Machine-learning estimates, not calculations

| crystal | method | remark | work of separation [J/m²] |
|---|---|---|---|
| hexagonal NbSe2(0001)/half-Heusler ZrCoBi(110) interface | ML-estimated r²SCAN+rVV10 | this method failed a lab check: work of separation | 1.5 |
| tetragonal MoO2(100)/tetragonal TiH2(101) interface | ML-estimated r²SCAN+rVV10 | - | 2.48 |
| cubic YSe(100)/tetragonal TiAl(001) interface | ML-estimated r²SCAN+rVV10 | - | 2.47 |
| hexagonal Ru(0001)/cubic ScAl3(110) interface | ML-estimated r²SCAN+rVV10 | - | 3.81 |
| tetragonal CuAl2(101)/TiO2(100) [P42/mnm] interface | ML-estimated r²SCAN+rVV10 | this method failed a lab check: work of separation | 1.28 |
| hexagonal Ta3AlC2(0001)/hexagonal PdTe(0001) interface | ML-estimated r²SCAN+rVV10 | - | 3.45 |
| orthorhombic RuB2(100)/orthorhombic ZrPtGe(001) interface | ML-estimated r²SCAN+rVV10 | - | 3.81 |
| cubic ScPt3(111)/tetragonal CoPt(100) interface | ML-estimated r²SCAN+rVV10 | - | 3.69 |